Estimates for ideal, clean interfaces

ML-r²SCAN+rVV10 run on tetragonal ZrO2(100)/CsCl-type TlCl(100) interface finished: interfacial work of separation = 0.34 J/m2
ML-r²SCAN+rVV10 run on tetragonal Hf2Ge(101)/trigonal ZrS2(0001) interface (remark: this method failed a lab check: work of separation) finished: interfacial work of separation = 1.24 J/m2
ML-r²SCAN+rVV10 run on tetragonal NbPd3(112)/fcc Rh(100) interface finished: interfacial work of separation = 4.63 J/m2
ML-r²SCAN+rVV10 run on tetragonal HfSiS(001)/β-PbF2(110) interface (remark: this method failed a lab check: work of separation) finished: interfacial work of separation = 0.36 J/m2
ML-r²SCAN+rVV10 run on P63/mmc LiO(0001) on C2/c BiVO4(110) finished: interfacial work of separation = 0.84 J/m2
ML-r²SCAN+rVV10 run on cubic TaC(100)/fcc Co(110) interface finished: interfacial work of separation = 2.78 J/m2
ML-r²SCAN+rVV10 run on hexagonal Tm(0001)/β-Ta2N(11-2-1) interface finished: interfacial work of separation = 3.52 J/m2
ML-r²SCAN+rVV10 run on L10 NbIr(100)/cubic BaMoO3(100) interface finished: interfacial work of separation = 3.9 J/m2